# Neural-network predictions (not first-principles results)

## Ag2Al2Co(001) surface in P4/nmm
ML-DFT-r2SCAN results
specific surface energy: 0.93 J/m²

## As2CaCs2Mg(112) surface in P-4m2
ML-DFT-r2SCAN results
ionization potential (IP): 2.79 eV

## O4Sc2Ti in C2/m
ML-DFT-r2SCAN results
predicted band gap E_g: 0.26 eV

## Ba2Pt4Sb3Zn in P-4m2
ML-DFT-r2SCAN results
free-carrier plasma frequency: 4.00 eV